This document contains no calculations or measurements, only machine-learned estimates of what each named method would give. Some random noise has been added.

Modelling the V_Cu–C_i center in Cu2O (Pn-3m, #224) with ML-hybrid DFT (HSE06), one finds that the binding energy (positive = bound) for neutral pair from neutral constituents is 2.21 eV.
According to ML-hybrid DFT (HSE06), the binding energy (neutral defects, energy cost of separating the pair) for Pd on Si's site next to interstitial Pt in 4H-SiC (P63mc) equals 4.2 eV.
Next is substitutional cadmium on the lanthanum site paired with substitutional copper on the lanthanum site (Cd_La–Cu_La) in hexagonal lanthana (P3̄m1), where ML-hybrid DFT (HSE06) puts the pair binding energy (neutral defects, energy released on pairing) at 0.1 eV.
Note on a pair made of Ti in an interstitial position and an Au atom occupying a Ce lattice site in fluorite cerium dioxide: pair binding energy (neutral pair from neutral constituents, energy cost of separating the pair) with ML-hybrid DFT (HSE06) is 5.2 eV.
Note that the ML-hybrid DFT (HSE06) association energy (neutral defects, positive = bound) for a Ti interstitial defect paired with a vanadium interstitial defect in BN (boron nitride) (F-43m, cubic) is about 3.4 eV.
Question: For the Mn–S complex (Mn(Ga)–S(N)) in GaN (gallium(III) nitride), what is the binding energy of the complex (> 0 is attractive) for neutral defects in ML-hybrid DFT (HSE06)? Answer: about 1.8 eV.
[ML-hybrid DFT (HSE06)] The pairing energy (neutral pair from neutral constituents, isolated defects minus complex) for the Zrᵢ–La_Sn center in α-tin(II) oxide is about 0.24 eV.
For Ni_Ga–Hf_i in AsGa, ML-hybrid DFT (HSE06) gives the binding energy of the complex (neutral pair from neutral constituents, energy cost of separating the pair) as 2.1 eV.
If ML-hybrid DFT (HSE06) is used for a Hf–Mo defect pair (Hfᵢ–Moᵢ) in cubic CdTe, the resulting pairing energy (positive means attraction) for neutral defects is 2.41 eV.
In ML-hybrid DFT (HSE06), the binding energy Eb (neutral pair from neutral constituents, > 0 is attractive) associated with gold at an interstitial site neighboring a copper-on-gallium substitution in zinc blende GaP is about 1.28 eV.
The value we adopt for the ML-hybrid DFT (HSE06) complex binding energy (neutral defects, positive = bound) of an arsenic-on-fluorine substitution next to zinc in an interstitial position (As_{F}–Zn_{i}) in cubic CaF2 is 4.49 eV.
What does ML-hybrid DFT (HSE06) give for the neutral complex binding energy of the V_W defect directly beside one H atom adsorbed on the sheet in 1L tungsten disulfide? 2.3 eV.
The value we adopt for the ML-hybrid DFT (HSE06) complex binding energy (positive if bound) for neutral pair from neutral constituents of the Cl-vacancy pair (Cl_O–V_Cu) in cubic cuprous oxide (Cu2O) (Pn-3m, cubic) is 2.7 eV.
For a vacancy of O next to B on Zr's site in monoclinic ZrO2 (P21/c), we find the ML-hybrid DFT (HSE06) binding energy (positive if they attract) (between neutral defects) to be 3.5 eV.
The ML-hybrid DFT (HSE06) pairing energy (neutral defects, > 0 is attractive) for the $\mathrm{Pt_{i}}$–$\mathrm{Cl_{O}}$ pair in Cu$_2$O (cuprous oxide) (Pn$\bar{3}$m) is 1.6 eV.
